amorphous Al0.76La0.19Si0.05O0.762N0.508 | ML-r2SCAN with HSE06's shift (remark: a learned potential made the glass; this method failed a lab check) | refractive index at 633 nm 1.956
Fr2BeGeTe4 (I-42m) | ML-HSE06+D3 | magnetic moment 0.000 μB per atom